Estimated by a model fitted to DFT

## zinc-blende SiC, (N_C + Al_C) complex
estimated DFT-HSE06 results
remark: shallow levels aren't counted
transition level ε(+1/0) measured from the VBM: 0.93 eV